CuMg2ScO4 [P-3m1] by ML-DD-r2SCANH with spin-orbit coupling → DD-r²SCANH E_g(min. direct) − E_g(fundamental) 0.321 eV
monoclinic CuGaSSe [Cc] by ML-DD-r2SCANH with spin-orbit coupling → DD-r²SCANH E_g(min. direct) − E_g(fundamental) 0.000 eV
monoclinic AsRuSe [P21] by ML-DD-r2SCANH with spin-orbit coupling → DD-r²SCANH E_g(min. direct) − E_g(fundamental) 0.264 eV
rhombohedral BaRb2Te2 [R-3m] by ML-DD-r2SCANH with spin-orbit coupling → DD-r²SCANH E_g(min. direct) − E_g(fundamental) 0.158 eV
orthorhombic Ba4O10Pt3 [Cmce] by ML-DD-r2SCANH with spin-orbit coupling → DD-r²SCANH E_g(min. direct) − E_g(fundamental) 0.021 eV
orthorhombic BiScTe3 [Pnma] by ML-DD-r2SCANH with spin-orbit coupling → DD-r²SCANH E_g(min. direct) − E_g(fundamental) 0.048 eV
orthorhombic Be4MgO5 [Cmc21] by ML-DD-r2SCANH with spin-orbit coupling → DD-r²SCANH E_g(min. direct) − E_g(fundamental) 0.020 eV
LiCuTe [P63/mmc] by ML-DD-r2SCANH with spin-orbit coupling → DD-r²SCANH E_g(min. direct) − E_g(fundamental) 0.009 eV
cubic C3Y4 [I-43d] by ML-DD-r2SCANH → DD-r²SCANH E_g(min. direct) − E_g(fundamental) 0.008 eV
tetragonal BCa2HN2 [P4/nmm] by ML-DD-r2SCANH → DD-r²SCANH E_g(min. direct) − E_g(fundamental) 0.162 eV
LiLa4Bi3Mo2O17 [P2/c] by ML-DD-r2SCANH with spin-orbit coupling → DD-r²SCANH E_g(min. direct) − E_g(fundamental) 0.041 eV
orthorhombic AuLi5O4 [Fddd] by ML-DD-r2SCANH with spin-orbit coupling → DD-r²SCANH E_g(min. direct) − E_g(fundamental) 0.062 eV
orthorhombic As2B2Cd2MgSSe2 [Imm2] by ML-DD-r2SCANH with spin-orbit coupling → DD-r²SCANH E_g(min. direct) − E_g(fundamental) 0.008 eV
rhombohedral F3InSn [R-3] by ML-DD-r2SCANH with spin-orbit coupling → DD-r²SCANH E_g(min. direct) − E_g(fundamental) 0.415 eV
orthorhombic Cs5HfIrTe2 [Pnma] by ML-DD-r2SCANH with spin-orbit coupling → DD-r²SCANH E_g(min. direct) − E_g(fundamental) 0.034 eV
Rb3V2AsW3O18 [P-3] by ML-DD-r2SCANH with spin-orbit coupling → DD-r²SCANH E_g(min. direct) − E_g(fundamental) 0.021 eV